Estimated by a model fitted to DFT

{"compound": "low quartz (SiO2)", "system": "pair made of an O-on-Si antisite defect and interstitial N", "method": "estimated HSE06", "E_bind (positive if bound) for O(Si)^2- + N(i)^- → (O(Si)-N(i))^3- [eV]": 0.3}
{"compound": "InGaAs2", "space_group": "P-4m2", "system": "Pt migration by the interstitial mechanism, ordered zinc-blende, charge 0", "method": "ML-estimated r2SCAN", "migration barrier [eV]": 0.53}
{"compound": "rhombohedral LaAlO3", "space_group": "R-3c, No. 167", "system": "pair made of substitutional Zn on the Al site and interstitial C", "method": "surrogate HSE06", "E_bind (positive if bound) for Fermi level at the conduction band minimum [eV]": -0.04}
{"compound": "zincblende GaP", "system": "Ge hopping between interstitial positions, q = +2", "method": "ML-estimated HSE06", "migration barrier [eV]": 1.3}
{"compound": "Si2N2O", "space_group": "Cmc21", "system": "Zn on Si's site next to interstitial Cu", "method": "estimated HSE06", "remark": "shallow levels aren't counted", "charge-state transition level (-/0) under the CBM [eV]": 4.69}
{"compound": "wurtzite AlN", "space_group": "P63mc", "system": "In on Al's site next to Nb on Al's site", "method": "ML-predicted HSE06", "remark": "shallow levels aren't counted", "charge-state transition level (2-/-) referenced to the VBM [eV]": 5.53}
{"compound": "HfO2", "space_group": "P21/c", "system": "Au migration by the interstitial mechanism, monoclinic, charge +1", "method": "surrogate r2SCAN", "migration barrier [eV]": 2.5}
{"compound": "m-ZrO2", "system": "pair made of substitutional Zn on the Zr site and interstitial Cr", "method": "ML-predicted HSE06", "E_bind (positive if bound) for Zn(Zr)^0 + Cr(i)^3+ → (Zn(Zr)-Cr(i))^3+ [eV]": 1.07}
{"compound": "θ-Al2O3", "system": "pair made of the O vacancy and interstitial Cr", "method": "estimated HSE06", "remark": "shallow levels aren't counted", "charge-state transition level (-/0) referenced to the VBM [eV]": 6.16}
{"compound": "HfZrO4", "space_group": "Pc, No. 7", "system": "pair made of interstitial F and interstitial Fe, ordered alloy structure", "method": "surrogate HSE06", "E_bind (positive if bound) for Fermi level at the host's own trapped hole's level [eV]": -0.26}
{"compound": "4H-SiC", "system": "Sn hopping between interstitial positions, q = +4", "method": "ML-r2SCAN", "migration barrier [eV]": 3.65}
{"compound": "c-Si", "system": "pair made of a substitutional As dopant and interstitial Na", "method": "ML-HSE06", "E_bind (positive if bound) for neutral pair from neutral constituents [eV]": 0.09}
{"compound": "β-Ga2O3", "system": "vanadium hopping between interstitial positions, q = +2", "method": "surrogate HSE06", "migration barrier [eV]": 0.88}
{"compound": "wurtzite GaN", "space_group": "P63mc", "system": "W on Ga's site next to a vacancy of Ga", "method": "ML-predicted HSE06", "E_bind (positive if bound) for W(Ga)^+ + V(Ga)^3- → (W(Ga)-V(Ga))^2- [eV]": 2.06}
{"compound": "MgO", "space_group": "Fm-3m", "system": "B on Mg's site next to Cd on Mg's site", "method": "ML-estimated HSE06", "remark": "shallow levels aren't counted", "charge-state transition level (0/+) referenced to the VBM [eV]": 5.41}
{"compound": "hexagonal La2O3", "system": "Br hopping between interstitial positions, q = -1", "method": "estimated r2SCAN", "migration barrier [eV]": 0.92}
{"compound": "rocksalt TiC", "system": "vacancy-mediated Ta diffusion on the C sublattice", "method": "ML-r2SCAN", "migration barrier [eV]": 4.98}
{"compound": "diamond-cubic C", "system": "Ti hopping between interstitial positions, q = +1", "method": "estimated r2SCAN", "migration barrier [eV]": 1.87}
{"compound": "zinc-blende GaSb", "space_group": "F-43m", "system": "Ba on Ga's site next to F on Sb's site", "method": "estimated HSE06", "E_bind (positive if bound) for Ba(Ga)^- + F(Sb)^0 → (Ba(Ga)-F(Sb))^- [eV]": 1.63}
{"compound": "zircon (ZrSiO4)", "system": "pair made of substitutional Re on the Si site and an O interstitial", "method": "ML-predicted HSE06", "remark": "shallow levels aren't counted", "charge-state transition level (0/+) referenced to the VBM [eV]": 2.97}
{"compound": "rutile SnO2", "system": "S hopping between interstitial positions, q = -2", "method": "ML-estimated HSE06", "migration barrier [eV]": 0.46}
{"compound": "wurtzite BeO", "space_group": "P63mc, No. 186", "system": "pair made of substitutional Li on the Be site and substitutional Sr on the Be site", "method": "surrogate HSE06", "E_bind (positive if bound) for Li(Be)^0 + Sr(Be)^2+ → (Li(Be)-Sr(Be))^2+ [eV]": 0.82}
{"compound": "h-BN", "system": "pair made of substitutional Re on the B site and substitutional W on the B site", "method": "ML-HSE06", "E_bind (positive if bound) for neutral pair from neutral constituents [eV]": 1.73}
{"compound": "bixbyite In2O3", "space_group": "Ia-3", "system": "interstitial C next to interstitial Cu", "method": "ML-estimated HSE06", "E_bind (positive if bound) for Fermi level at the host's own trapped hole's level [eV]": -2.5}
{"compound": "zincblende SiGe", "space_group": "F-43m, No. 216", "system": "pair made of substitutional N on the Ge site and substitutional N on the Si site, ordered alloy structure", "method": "ML-HSE06", "E_bind (positive if bound) for neutral pair from neutral constituents [eV]": 1.85}
{"compound": "2H-WS2", "space_group": "P63/mmc, No. 194", "system": "pair made of substitutional Lu on the W site and interstitial Co", "method": "ML-estimated HSE06", "E_bind (positive if bound) for Fermi level at the conduction band minimum [eV]": 0.35}
{"compound": "2H-WSe2", "system": "pair made of substitutional Sc on the W site and substitutional Ti on the W site", "method": "ML-HSE06", "remark": "shallow levels aren't counted", "charge-state transition level (2-/-) referenced to the VBM [eV]": 0.95}
{"compound": "wurtzite ZnO", "system": "N hopping between interstitial positions, q = -3", "method": "ML-predicted r2SCAN", "migration barrier [eV]": 1.65}
{"compound": "garnet Y3Al5O12", "system": "vanadium hopping between interstitial positions, q = +3", "method": "ML-predicted HSE06", "migration barrier [eV]": 1.12}
{"compound": "zincblende ZnS", "system": "W hopping between interstitial positions, q = +2", "method": "estimated r2SCAN", "migration barrier [eV]": 1.24}
{"compound": "cubic Y2O3", "space_group": "Ia-3", "system": "W on Y's site next to a vacancy of Y", "method": "estimated HSE06", "E_bind (positive if bound) for W(Y)^3+ + V(Y)^3- → (W(Y)-V(Y))^0 [eV]": 3.05}
{"compound": "α-quartz GeO2", "system": "Mn hopping between interstitial positions, q = +3", "method": "ML-estimated HSE06", "migration barrier [eV]": 0.36}